ML-hybrid DFT (HSE06) gives O on F's site in Rb3Ag3W2O6F6 in R-3 (remark: further charges may be stable) a (-/0) level relative to the valence band maximum of 1.0 eV.
ML-r²SCANh gives the neutral V(Se) defect in Rb₂NiSe₃ in Cmcm, No. 63 (Se-rich limit) a defect formation enthalpy ΔHf of 1.2 eV.
ML-DFT (r2SCAN) predicts that amorphous Fe31Zr27Ta26Al16 oxide (remark: a learned potential made the glass) has a static relative permittivity εr of 17.
ML-DFT (r2SCAN) gives scandium dissolved at low concentration in Al a solution energy relative to the elemental solute of -1.2 eV.
ML-DFT (r2SCAN) predicts that Pb₅Pu₄ZrO₁₅ in R3c, No. 161 has a shear modulus of 43 GPa.
ML-r²SCAN+rVV10 with HSE06 band edges predicts that the N(Te) defect in Ag₂HgGeTe₂S₂ in C2, No. 5 (remark: further charges may be stable) has a (-/0) level relative to the valence band maximum of 0.1 eV.
ML-r²SCAN+rVV10 predicts that the (11-20) surface of Ti2S3 in R-3 has a specific surface energy of 1.0 J/m^2.
ML-r²SCAN+rVV10 with HSE06 band edges predicts that the Ir (111)/KCl (001) interface has a ΦBn of 3.6 eV.